Rough figures, taken from calculations and perturbed at random

Formula  Space group  System  Functional  Remark  Result
GaAs  -  copper–silicon defect pair (CuGa–SiAs)  approximate HSE  Cu_Ga–Si_As can rearrange into a lower defect  binding energy (positive if they attract) (Cu_Ga(-1) + Si_As(-1) → Cu_Ga–Si_As(-2)) -0.51 eV
4H-SiC  P63mc  Sc on Si's site next to vanadium (V, which isn't a vacancy) on Si's site  approximate HSE  -  binding energy (positive if they attract) (Sc_Si(-1) + vanadium_Si(0) → Sc_Si–vanadium_Si(-1)) 0.36 eV
wurtzite BeO  -  boron–vacancy defect pair (BBe–VO)  approximate HSE  B_Be–v_O(-3) can rearrange into a lower defect; B_Be–v_O can rearrange into a lower defect  binding energy (positive if they attract) (B_Be(-3) + v_O(0) → B_Be–v_O(-3)) 2.5 eV
zinc-blende InP  F-43m  Cd on In's site next to Se on P's site  approximate HSE  -  binding energy (positive if they attract) (Fermi level at the valence band's top) 0.63 eV
AlN  -  calcium–scandium defect pair (CaAl–ScAl)  approximate HSE  -  binding energy (positive if they attract) (between neutral defects) 0.73 eV
rutile SnO2  No. 136  niobium–vacancy defect pair (NbSn–VSn)  approximate HSE  Nb_Sn–v_Sn can rearrange into a lower defect; v_Sn can rearrange into a lower defect  binding energy (positive if they attract) (Nb_Sn(+1) + v_Sn(-3) → Nb_Sn–v_Sn(-2)) 2.89 eV
β-Si3N4  No. 176  carbon–germanium defect pair (CSi–GeSi)  approximate HSE  the host may rearrange around C_Si–Ge_Si(-4); some electrons of C_Si–Ge_Si(-4) may be the host's own; C_Si–Ge_Si(-4) may not be converged; C_Si(-4) can rearrange into a lower defect; some electrons of C_Si(-4) may be the host's own; C_Si(-4) may not be converged  binding energy (positive if they attract) (Fermi level at the conduction band's bottom) -1.03 eV
hexagonal La2O3  P-3m1  F on O's site next to a vacancy of O  approximate HSE  -  binding energy (positive if they attract) (F_O(+1) + v_O(0) → F_O–v_O(+1)) -0.12 eV
beta-Ga2O3  No. 12  calcium–iron defect pair (CaGa–FeGa)  approximate HSE  -  binding energy (positive if they attract) (Fermi level at the conduction band's bottom) -0.03 eV
cubic In2O3  -  magnesium–magnesium defect pair (MgIn–MgIn)  approximate HSE  -  binding energy (positive if they attract) (Fermi level at the conduction band's bottom) -0.22 eV
GaN  -  beryllium–fluorine defect pair (BeGa–FN)  approximate HSE  -  binding energy (positive if they attract) (between neutral defects) 3.4 eV
cuprite (Cu2O)  -  nitrogen–zinc defect pair (NO–ZnCu)  approximate HSE  -  binding energy (positive if they attract) (N_O(-1) + Zn_Cu(+1) → N_O–Zn_Cu(0)) 0.96 eV
monoclinic HfO2  P21/c  S on O's site next to interstitial Li  approximate HSE  a level of S_O–Li_i may be missing  binding energy (positive if they attract) (Fermi level at mid-gap) 0.09 eV
alpha-quartz SiO2  P3221  Mg on Si's site next to N on O's site  approximate HSE  Mg_Si–N_O can rearrange into a lower defect; the host may rearrange around Mg_Si(0)  binding energy (positive if they attract) (between neutral defects) 2.59 eV
ordered Hf0.5Zr0.5O2  No. 7  tantalum–vacancy defect pair (TaHf–VO), ordered alloy  approximate HSE  -  binding energy (positive if they attract) (Ta_Hf(+1) + v_O(0) → Ta_Hf–v_O(+1)) 0.99 eV
HfSiO4  I41/amd  Al on Si's site next to Y on Hf's site  approximate HSE  -  binding energy (positive if they attract) (Al_Si(-1) + Y_Hf(-1) → Al_Si–Y_Hf(-2)) -0.61 eV
InGaZnO4  No. 10  lithium–lithium defect pair (LiZn–LiZn), ordered alloy  approximate HSE  the host may rearrange around Li_Zn–Li_Zn(+1); a lower state of Li_Zn–Li_Zn(+1) may be missing  binding energy (positive if they attract) (Li_Zn(0) + Li_Zn(+1) → Li_Zn–Li_Zn(+1)) 0.19 eV
ZrSiO4  No. 141  fluorine–phosphorus defect pair (FO–PSi)  approximate HSE  some electrons of F_O–P_Si(-4) may be the host's own; the host may rearrange around F_O(-1); some electrons of P_Si(-3) may be the host's own  binding energy (positive if they attract) (Fermi level at the host's own trapped electron's level) 1.44 eV
α-Al2O3  R-3c  Mg on Al's site next to a vacancy of O  approximate HSE  -  binding energy (positive if they attract) (Fermi level at the valence band's top) 0 eV
rutile GeO2  -  fluorine–fluorine defect pair (FO–FO)  approximate HSE  -  binding energy (positive if they attract) (between neutral defects) 0.34 eV
monoclinic ZrO2  -  niobium–hydrogen defect pair (Nb_Zr–H_i)  approximate HSE  -  binding energy (positive if they attract) (between neutral defects) 1.57 eV
cubic Y2O3  Ia-3  F on O's site next to F on O's site  approximate HSE  -  binding energy (positive if they attract) (Fermi level at mid-gap) -0.16 eV
AlAs  -  vacancy–hydrogen defect pair (V_Al–H_i)  approximate HSE  v_Al–H_i can rearrange into a lower defect; v_Al can rearrange into a lower defect  binding energy (positive if they attract) (v_Al(-1) + H_i(+1) → v_Al–H_i(0)) 1.79 eV
Si  -  palladium–hydrogen defect pair (Pd_Si–H_i)  approximate HSE  -  binding energy (positive if they attract) (Fermi level at the conduction band's bottom) 1.12 eV
2H-WSe2  -  tantalum–vacancy defect pair (TaW–VW)  approximate HSE  -  binding energy (positive if they attract) (Ta_W(-1) + v_W(0) + h⁺ → Ta_W–v_W(0)) 0.47 eV
Ge  -  sulfur–fluorine defect pair (S_Ge–F_i)  approximate HSE  -  binding energy (positive if they attract) (S_Ge(0) + F_i(-1) → S_Ge–F_i(-1)) 0.64 eV
2H-WS2  P63/mmc  vacancy of S next to interstitial H  approximate HSE  -  binding energy (positive if they attract) (Fermi level at the conduction band's bottom) 2.03 eV
h-BN  -  carbon–oxygen defect pair (CB–ON)  approximate HSE  -  binding energy (positive if they attract) (C_B(0) + O_N(+1) → C_B–O_N(+1)) -0.3 eV
zinc-blende GaSb  F-43m  Te on Sb's site next to a vacancy of Sb  approximate HSE  Te_Sb–v_Sb can rearrange into a lower defect; v_Sb(-1) can rearrange into a lower defect; v_Sb can rearrange into a lower defect  binding energy (positive if they attract) (Fermi level at the conduction band's bottom) 0.65 eV
zinc-blende SiGe  F-43m  P on Si's site next to a vacancy of Ge, an ordered alloy  approximate HSE  P_Si–v_Ge(0) can rearrange into a lower defect; P_Si(+1) can rearrange into a lower defect; v_Ge(0) can rearrange into a lower defect  binding energy (positive if they attract) (Fermi level at the valence band's top) 0.61 eV
ZnTe  -  aluminum–nitrogen defect pair (AlZn–NTe)  approximate HSE  -  binding energy (positive if they attract) (Al_Zn(+1) + N_Te(-1) → Al_Zn–N_Te(0)) 1.03 eV
ZnO  -  silver–magnesium defect pair (AgZn–MgZn)  approximate HSE  -  binding energy (positive if they attract) (Ag_Zn(0) + Mg_Zn(0) → Ag_Zn–Mg_Zn(0)) -0.31 eV